# ML estimates (not simulated directly)

Calculations on glassy Ca46Sn44B10 with ML-r2SCAN (remark: a learned potential made the glass; the modulus is about 15% above a fully relaxed glass's) yield a Young's modulus E of 37.7 GPa.